Estimates for ideal, clean interfaces

## Fm-3m Pb(111) on P-62m Pd2Si(10-10)
surrogate r2SCAN+rVV10 results
ideal work of separation: 2 J m⁻²

## film of titanium ditelluride (0001) on strontium indate (100)
surrogate r2SCAN+rVV10 results
remark: this method failed a lab check: work of separation
ideal work of separation: 0.4 J m⁻²

## film of antimony trisulfide (100) on trigonal silicon nitride (101̄0)
surrogate r2SCAN+rVV10 results
ideal work of separation: 1.1 J m⁻²

## Pnma ZrGe(110) on P6/mmm TaB2(0001)
surrogate r2SCAN+rVV10 results
ideal work of separation: 3.6 J m⁻²

## C2/m Ti8Se3(001) on Fm-3m Rh2P(110)
surrogate r2SCAN+rVV10 results
ideal work of separation: 3.3 J m⁻²

## film of ZrW₂(110) on tetrapalladium sulfide (100)
surrogate r2SCAN+rVV10 results
ideal work of separation: 4.9 J m⁻²

## film of nickel carbide (011̄2) on sodium(110)
surrogate r2SCAN+rVV10 results
ideal work of separation: 1.7 J m⁻²

## R-3m B6P(01-12) on Pbcm TlF(001)
surrogate r2SCAN+rVV10 results
ideal work of separation: 2 J m⁻²

## Pnma PtSi(100) on P4/mmm CuAu(101)
surrogate r2SCAN+rVV10 results
ideal work of separation: 2.6 J m⁻²

## Cmcm CaPtO3(011) on Fm-3m SrS(100)
surrogate r2SCAN+rVV10 results
ideal work of separation: 1.3 J m⁻²

## film of ZrPtGe(001) on barium hydride iodide (001)
surrogate r2SCAN+rVV10 results
remark: this method failed a lab check: work of separation
ideal work of separation: 0.5 J m⁻²

## film of Sr₂Ru₃O₁₀(101̄) on potassium zinc fluoride (100)
surrogate r2SCAN+rVV10 results
remark: this method failed a lab check: work of separation
ideal work of separation: 1.1 J m⁻²

## film of Ta₂Ni(110) on strontium sulfide (100)
surrogate r2SCAN+rVV10 results
remark: this method failed a lab check: work of separation
ideal work of separation: 1.8 J m⁻²

## film of dimolybdenum carbide (010) on molybdenum(100)
surrogate r2SCAN+rVV10 results
ideal work of separation: 5.1 J m⁻²

## film of rhombohedral lanthanum aluminate (011̄2) on copper tungsten sulfide (001)
surrogate r2SCAN+rVV10 results
ideal work of separation: 0.3 J m⁻²

## film of trinickel silicide (110) on Nb₂Se(001)
surrogate r2SCAN+rVV10 results
ideal work of separation: 2.7 J m⁻²